A fitted model's guesses.

tetragonal AgZr2Si (P4/n); ML-DFT-r2SCAN; formation energy: -0.50 eV/atom
β-Al0.5In0.25Ga1.25O3/β-Al1.5In0.25Ga0.25O3 heterostructure, (001) orientation, at the in-plane lattice constant of β-AlIn0.5Ga0.5O3; an ML model of a dielectric-dependent hybrid + SOC (remark: this method failed a lab check); electron barrier from the first layer into the second: 0.64 eV
glassy Ge–Te–S (18 at.% Ge, 13 at.% Te and 69 at.% S); ML-DFT-HSE06 (remark: a learned potential made the glass); predicted gap without tail states: 2.49 eV
tetragonal SrLaNd (I4/mmm), Nd and La on each other's sites, charge: 0; ML-DFT-r2SCAN; energy to exchange two nearby atoms: -0.07 eV
tetragonal Ac2O2Se(107) slab (I4/mmm); ML-DFT-r2SCAN; ionization energy: 3.86 eV
cubic CdS(100) on top of tetragonal AlGaAs2(112) [zincblende (110)]; ML-r2SCAN+rVV10 (remark: this method failed a lab check); work of separation: 0.89 J/m²
cubic Al(100) on a tetragonal Ba2PbO4(001) substrate; ML-r2SCAN+rVV10 with HSE06 band edges (remark: this method failed a lab check); electron barrier: -0.22 eV
amorphous Ta0.7Ho0.3O2.2 on 4H-SiC; ML-r2SCAN with hybrid band edges (remark: a learned potential made the glass; this method failed a lab check; 4f levels left out); electron barrier: 0.32 eV
triclinic MgSr3Fr4Te4P2Se6(1-11) slab (P-1); ML-r2SCAN+rVV10; ionization energy: 4.15 eV
Cu(111) in contact with B-terminated MoB2(0001); ML-r2SCAN+rVV10 (remark: this method failed a lab check); work of separation: 3.34 J/m²
orthorhombic AuCuLa2 (Amm2); ML-DFT-r2SCAN; plasma frequency: 3.65 eV
monoclinic CrMgP2O7 (P2_1/c); ML-r2SCAN+U; hole mass: 26.8 m_e
orthorhombic CH3N5 (P2_12_12_1); ML-DFT-r2SCAN; static dielectric constant: 4.04
Sc2WO6 (P212121), W on Sc's site; ML-r2SCAN with HSE06 band edges (remark: further charges may be stable); transition level above valence band (+1/0): 3.83 eV
La-doped Ir at 650 K; ML-DFT-r2SCAN; free energy of segregation to grain boundaries: -2.20 eV
KUP4S9 (C2/m), (001) surface; ML-r2SCAN+D4; ionization energy: 4.71 eV
orthorhombic Sn2CaSe5 (Pmmn); ML-r2SCAN+rVV10 (remark: without LO-TO splitting); highest zone-center phonon frequency: 268 cm-1
tetragonal MgMnGeRh (P4mm); ML-DFT-r2SCAN; bulk modulus: 103 GPa
Mg11V6In4Si4Ge6 (P-3), (0001) surface; ML-DFT-r2SCAN; surface energy: 0.74 J/m2
Pm-3m LaAlO3(110) on Fm-3m SnTe(100); ML-r2SCAN+rVV10 with HSE06 band edges; valence offset (film less substrate): -3.71 eV
orthorhombic AlGaN2(100) [wurtzite (11-20)] on top of hexagonal Cr2AlC(0001); ML-r2SCAN+rVV10 (remark: this method failed a lab check); work of separation: 3.69 J/m²
tetragonal CdGeAs2(100) on top of TiO2(100) (P4_2/mnm); ML-r2SCAN+rVV10 (remark: this method failed a lab check); work of separation: 0.47 J/m²
orthorhombic In2Ca2O5(010) slab (Ima2), from the bulk band edges; ML-DFT-HSE06; ionization energy: 6.54 eV
Cd(0001) in contact with V2O5(001); ML-r2SCAN+rVV10 with HSE06 band edges; electron barrier: 0.54 eV
K(110) on LiNbO3(11−20) (lithium niobate structure); ML-r2SCAN+rVV10 with HSE06 band edges; electron barrier: 0.27 eV
glassy hafnium zirconium zinc oxide (Zr/(Hf+Zr+Zn) = 0.08, Zn/(Hf+Zr+Zn) = 0.08); ML-r2SCAN with HSE06's shift (remark: a learned potential made the glass; this method failed a lab check); predicted Tauc gap: 5.34 eV
glassy AlMgSiLaOx (Al:Mg:Si:La = 49:27:14:10); ML-DFT-r2SCAN (remark: a learned potential made the glass); predicted gap with tail states: 4.06 eV
glassy Zr–Nb–Si–N (39 at.% Zr, 14 at.% Nb, 39 at.% Si and 8 at.% N); ML-DFT-r2SCAN (remark: a learned potential made the glass); formation energy: -0.71 eV/atom
amorphous Ga86Al14 oxynitride with 12% N; ML-DFT-r2SCAN (remark: a learned potential made the glass); formation energy: -2.17 eV/atom
triclinic Zr7AgO16 (P1); ML-DFT-r2SCAN; hole mass: 6.2 m_e
AlP0.125Sb0.875/InAs0.8125Sb0.1875 on InP(110); ML-HSE06 + SOC (remark: this method failed a lab check); hole barrier from the first layer into the second: -0.11 eV
glassy B0.937N0.063:H (37 at.% H, ρ = 1.439 g/cm³); ML-r2SCAN+rVV10 (remark: a learned potential made the glass); Young's modulus: 70 GPa